Estimates for ideal, clean interfaces

| Compound | Theory | Remark | Result |
|---|---|---|---|
| orthorhombic LaRh(001) on a cubic BP(110) substrate | ML-predicted r2SCAN+rVV10 | this method failed a lab check: work of separation | ideal work of separation (W_sep) 2.09 J m-2 |
| Cu3Au(111) on TaB(101) (CrB structure) | ML-predicted r2SCAN+rVV10 | this method has passed no lab check, and failed one on pairs that react | separation work 3.47 J m-2 |
| C2/m CuAl(11-2) on Cmce Ga(111) | ML-predicted r2SCAN+rVV10 | - | ideal work of separation (W_sep) 2.2 J m-2 |
| bcc Nb(110) on a double perovskite Ca₃WO₆(010) substrate | ML-predicted r2SCAN+rVV10 | this method failed a lab check: work of separation | ideal work of separation (W_sep) 2.28 J m-2 |
| cubic LaZn(110) on a cubic Si(110) substrate | ML-predicted r2SCAN+rVV10 | this method failed a lab check: work of separation | ideal work of separation (W_sep) 2.81 J m-2 |
| orthorhombic P(010) on a 4H SiC(101̄0) substrate | ML-predicted r2SCAN+rVV10 | - | ideal work of separation (W_sep) 1.37 J m-2 |
| P63/mmc ZrNi3(10-10) on Pm-3m BaZrO3(100) | ML-predicted r2SCAN+rVV10 | this method failed a lab check: work of separation | ideal work of separation (W_sep) 2.21 J m-2 |
| P63/mmc K3P(0001) on Amm2 BaTiO3(100) | ML-predicted r2SCAN+rVV10 | - | ideal work of separation (W_sep) 0.85 J m-2 |